Predictions of a model fitted to DFT for materials that may not exist (not first-principles results)

| Crystal | Theory | Remark | Electron barrier [eV] |
|---|---|---|---|
| I4/m Ti5Te4(100)/I-42m Zr3GeO8(103) interface | ML-r2SCAN+rVV10 with HSE06 band edges | this method failed a lab check | 1.28 |
| P4/mbm V3B2(100) on Pnma BaCu2Se2(001) | ML-r2SCAN+rVV10 with HSE06 band edges | this method failed a lab check | 0.86 |
| P-3m1 SiTe2(10-10)/P-43m Cu3TaTe4(110) interface | ML-r2SCAN+rVV10 with HSE06 band edges | this method failed a lab check | 1.25 |
| P4/nmm TaMoN(001)/Fm-3m SrO(100) interface | ML-r2SCAN+rVV10 with HSE06 band edges | this method failed a lab check | 0.84 |
| I41/amd Mo2N(001)/Pnma ScAlO3(001) interface | ML-r2SCAN+rVV10 with HSE06 band edges | this method failed a lab check | 2.47 |
| Imm2 Cu2GeTe3(010)/I-42d MgGeAs2(001) interface | ML-r2SCAN+rVV10 with HSE06 band edges | this method failed a lab check | 1.04 |
| P63/mmc RhTe(10-10)/F-43m AlSb(110) interface | ML-r2SCAN+rVV10 with HSE06 band edges | this method failed a lab check | 0.97 |
| P42/mnm MoO2(101)/P63mc AlN(10-10) interface | ML-r2SCAN+rVV10 with HSE06 band edges | this method failed a lab check | 2.93 |